Ca₂IrPtZn (Imm2)
functional: ML-r²SCAN
plasma frequency ωp: 4.37 eV